Calculated results with some random noise added

Compound & Space group & Case & Theory & Remark & Result \\
\hline
α-Al$_{2}$O$_{3}$ & - & $\mathrm{F_{O}}$–$\mathrm{N_{O}}$ & approximate hybrid DFT (HSE06) & - & charge-state transition level (+2/+3) referenced to the VBM 0.55 eV \\
HfZrO4 & Pc & Ga on Hf's site next to La on Zr's site, an ordered alloy & approximate hybrid DFT (HSE06) & some electrons of Ga_Hf–La_Zr(-4) may be the host's own; the host may rearrange around Ga_Hf–La_Zr(-4) & charge-state transition level (-4/-2) referenced to the VBM 5.12 eV \\